Q: What does ML-r2SCAN+rVV10 give for Sr2Ca4Te3O3 [No. 6]?
A: The elastic tensor component C13 is 29 GPa.